These calculated values have been blurred a little, so none is exact

crystal & symmetry & system & functional & remark & result \\
\hline
4H-SiC & P63mc & nearest-neighbour pair of Si occupying one C site and Al on the Si sublattice & approximate HSE06 & - & 0/-1 transition level relative to the CBM (downward) 1.76 eV \\
diamond cubic Si & Fd-3m & Au on Si's site next to B on Si's site & approximate HSE06 & - & E_C − ε(-1/-2) 0.1 eV \\
bixbyite In2O3 & Ia-3 & In vacancy beside Hf at an In site & approximate HSE06 & the host may rearrange around Hf_In–v_In(+1) & +1/-2 level below the conduction band minimum 0.89 eV \\
rhombohedral perovskite LaAlO3 & - & V_O-H_i pair & approximate HSE06 & the atom fills the vacancy & +3/+1 transition level relative to the CBM (downward) 3.63 eV \\